| Crystal | Space group | Case | Theory | Remark | Result |
|---|---|---|---|---|---|
| monoclinic K₂ThCl₆ | C2/c | - | ML-r²SCAN+rVV10 | - | formation energy -2.50 eV per atom |
| Ca2(O2)H2 | Cmce | - | ML-DFT-r2SCAN | - | shear modulus 38.2 GPa |
| rhombohedral LiRaLaO₃ | R3 | - | ML-DFT-HSE06 | - | estimated band gap 4.52 eV |
| Be3Hf on amorphous SiO2 | - | - | ML-DFT-r2SCAN | a learned potential made the glass; this method failed a lab check | effective work function 3.84 eV |
| rhombohedral LiCuMo₂N₄ | R3m | (10-14) surface plane | ML-r²SCAN+rVV10 | - | work function 4.45 eV |
| monoclinic Ba₂BiSbO₆ | - | interstitial hydrogen, at the allowed chemical potentials that minimize its formation energy | ML-r²SCAN with HSE06 band edges | further charges may be stable | formation energy with Fermi level in mid gap 1.01 eV |
| hexagonal CuScSi₄N₇ | P6₃mc | Sc/Si site exchange, charge: 0 | ML-DFT-r2SCAN | - | energy to exchange two nearby atoms 2.38 eV |
| rhombohedral Cd₄BeS₅ | R3m | - | ML-HSE06 with spin-orbit coupling where it matters, averaged at 300 K | - | mean hole mass in HSE06 1.00 mₑ |